Surrogate-model predictions

Crystal, Method, Remark, Ideal work of separation [J/m2]
film of Cu(001) on Sr-terminated SrHfO3(010) (orthorhombic perovskite type), ML-r2SCAN+rVV10, this method failed a lab check: a work of adhesion's change between two substrates, 1.08
Pna21 LiB3O5(100) on F-43m ZnTe(110), ML-r2SCAN+rVV10, -, 0.6
Zr3Si(100) [P42/n]/NdCd(100) [Pm-3m], ML-r2SCAN+rVV10, -, 2.84
NaMgF3(010) [Pnma]/TaON(100) [P21/c], ML-r2SCAN+rVV10, -, 1.86
Hf2Si(211) [I4/mcm]/ScPd3(100) [Pm-3m], ML-r2SCAN+rVV10, -, 3.91
SiO2(001) [I-42d]/CaZn2As2(0001) [P-3m1], ML-r2SCAN+rVV10, -, 1.11
I4/mmm HfH2(101) on Fm-3m Au(110), ML-r2SCAN+rVV10, -, 2.55
Ag2O(110) [Pn-3m]/TiS3(10-1) [P21/m], ML-r2SCAN+rVV10, -, 0.97
Nb3Au(110) [Pm-3n]/Lu(0001) [P63/mmc], ML-r2SCAN+rVV10, -, 3.66
SrAl4O7(001) [C2/c]/RbTbSe2(10-14) [R-3m], ML-r2SCAN+rVV10, -, 0.8
Pm-3m ScAl3(110) on Fm-3m NaBr(100), ML-r2SCAN+rVV10, this method failed a lab check: work of separation, 0.4
BaPd(010) [Cmcm]/Ca2PI(10-14) [R-3m], ML-r2SCAN+rVV10, this method failed a lab check: work of separation, 0.7
VTc(110) [Pm-3m]/B6P(10-11) [R-3m], ML-r2SCAN+rVV10, this method failed a lab check: work of separation, 5.16
Fd-3m Si(111) on Ibam Ba2ZnAs2(110), ML-r2SCAN+rVV10, -, 1.24
HfB2(10-11) [P6/mmm]/Zr(0001) [P63/mmc], ML-r2SCAN+rVV10, -, 4.4
F-43m SiC(111)B on Pnnm FeAs2(001), ML-r2SCAN+rVV10, -, 2.85
BaHCl(001) [P4/nmm]/CaCl2(100) [Pnnm], ML-r2SCAN+rVV10, -, 0.24
TiN(100) [Fm-3m]/NaBr(110) [Fm-3m], ML-r2SCAN+rVV10, this method failed a lab check: work of separation, 0.37
I4/mmm WSi2(001) on Cmcm Hf3AlN(001), ML-r2SCAN+rVV10, -, 3.65
Fm-3m TbTe(100) on Pm-3m SrZrO3(100), ML-r2SCAN+rVV10, this method failed a lab check: work of separation, 1.2
PtCoO2(11-20) [R-3m]/TeO2(101) [P41212], ML-r2SCAN+rVV10, this method failed a lab check: work of separation, 1.41
YbPd(111) [Pm-3m]/Nb2AlC(0001) [P63/mmc], ML-r2SCAN+rVV10, -, 3.36
LaB6(111) [Pm-3m]/SnS(100) [Pnma], ML-r2SCAN+rVV10, this method failed a lab check: work of separation, 0.53
Mg(0001) [P63/mmc]/HfRu(110) [Pm-3m], ML-r2SCAN+rVV10, -, 2.5